{"formula": "hexagonal Cr1 O8 Pt3", "sg": "P6_3mc", "xc": "ML-DFT (r2SCAN)", "remark": "without LO-TO splitting", "highest optical phonon frequency at Γ [1/cm]": 679}
{"formula": "Ca2H3I", "sg": "P-1", "xc": "ML-DFT (r2SCAN)", "remark": "without LO-TO splitting", "highest optical phonon frequency at Γ [1/cm]": 1136}
{"formula": "monoclinic O7 Pb2 Y2", "sg": "P2_1/c", "xc": "ML-DFT (r2SCAN)", "remark": "without LO-TO splitting", "highest optical phonon frequency at Γ [1/cm]": 673}
{"formula": "hexagonal Ca1 Cl1 N3", "sg": "P6_3/mmc", "xc": "ML-DFT (r2SCAN)", "remark": "without LO-TO splitting", "highest optical phonon frequency at Γ [1/cm]": 2299}
{"formula": "Pb7As2F20", "sg": "P-1", "xc": "ML-r2SCAN+rVV10", "remark": "without LO-TO splitting", "highest optical phonon frequency at Γ [1/cm]": 602}
{"formula": "AgCuPaSe4", "sg": "I-4", "xc": "ML-r2SCAN+rVV10", "remark": "without LO-TO splitting", "highest optical phonon frequency at Γ [1/cm]": 229}
{"formula": "tetragonal Li1 Lu1 Mo2 O8", "sg": "I-4", "xc": "ML-r2SCAN+D4", "remark": "without LO-TO splitting", "highest optical phonon frequency at Γ [1/cm]": 899}
{"formula": "hexagonal Hf5 Sn3 Zn1", "sg": "P6_3/mcm", "xc": "ML-DFT (r2SCAN)", "remark": "without LO-TO splitting", "highest optical phonon frequency at Γ [1/cm]": 226}
{"formula": "rhombohedral Mg3 Te6 Y2", "sg": "R3", "xc": "ML-r2SCAN+rVV10", "remark": "without LO-TO splitting", "highest optical phonon frequency at Γ [1/cm]": 264}
{"formula": "CdMnFe4O8", "sg": "F-43m", "xc": "ML-PBEsol+U", "remark": "without LO-TO splitting", "highest optical phonon frequency at Γ [1/cm]": 644}
{"formula": "monoclinic F17 K2 O2 V3 W1", "sg": "Cm", "xc": "ML-r2SCAN+U", "remark": "without LO-TO splitting", "highest optical phonon frequency at Γ [1/cm]": 1045}
{"formula": "orthorhombic lithium gallium disulfide", "xc": "ML-DFT (r2SCAN)", "remark": "without LO-TO splitting", "highest optical phonon frequency at Γ [1/cm]": 410}
{"formula": "tetragonal C4 Hg1 N4 S4 Zn1", "sg": "I-4", "xc": "ML-DFT (r2SCAN)", "remark": "without LO-TO splitting", "highest optical phonon frequency at Γ [1/cm]": 2195}
{"formula": "Cs4CuAuTe2", "sg": "C2/m", "xc": "ML-r2SCAN+rVV10", "remark": "without LO-TO splitting", "highest optical phonon frequency at Γ [1/cm]": 191}
{"formula": "rhombohedral Na1 O12 P4 Sm1", "sg": "R3m", "xc": "ML-DFT (r2SCAN)", "remark": "without LO-TO splitting", "highest optical phonon frequency at Γ [1/cm]": 1323}
{"formula": "orthorhombic B3 Lu1 O6", "sg": "Pca2_1", "xc": "ML-DFT (r2SCAN)", "remark": "without LO-TO splitting", "highest optical phonon frequency at Γ [1/cm]": 1314}